Estimates, from a fitted model

# ML-estimated Debye temperature Θ_D [K]; ML-estimated shear modulus [GPa]; ML-estimated highest phonon frequency ω_max [wavenumbers]; ML-estimated ΔH_f [eV/atom]
NaPtS3 213, 16, 388, -0.61
monoclinic O₈RbW₂Y 316, 39, 923, -2.71
Na₂GaO₉ (sodium gallium oxide) 354, 16, 1120, -0.79
hexagonal YGe₂ (yttrium germanide) (space group No. 180) 306, 38, 233, -0.67
HfNbTaN₃ (hafnium niobium tantalum nitride) 537, 180, 621, -1.48
Ta₃EuS₆ (tantalum europium sulfide) 273, 50, 410, -1.49
Cr0.71Os0.29 469, 120, 332, 0.03
Nb₃Ru₅Sb₆Te₄ 295, 65, 279, -0.42
cubic Mg₀.₇₇Ca₀.₂₃S (magnesium calcium sulfide) (space group No. 225) 488, 48, 333, -1.89
cubic Ba-Au compound BaAu₁₃ (space group No. 226) 155, 26, 160, -0.13
Pt₀.₉₇S₁.₉Te₀.₁ 246, 34, 355, -0.34
TiSO 435, 46, 601, -2.31
Er₂Zr₂O₇ (erbium zirconium oxide) 515, 90, 786, -3.84
Cr₃O₂Te₃ 224, 26, 480, -1.02
NbAuS2 232, 40, 429, -0.89
tetragonal B₂P₅Si (space group No. 140) 585, 74, 743, -0.34